Properties predicted by machine learning for possibly hypothetical materials (not simulated directly)

According to ML-r2SCAN+U, NiGe2O5 [Pmn2_1] has a conduction-band effective mass of 0.33 m_e.